Compound, Theory, Remark, Energy of formation ΔEf [eV/atom]
amorphous Ti16S84, ML-r2SCAN+rVV10, a learned potential made the glass, -0.45
a-(In2O3)0.43(SnO2)0.519(Ga2O3)0.052, ML-r2SCAN+rVV10, a learned potential made the glass, -1.78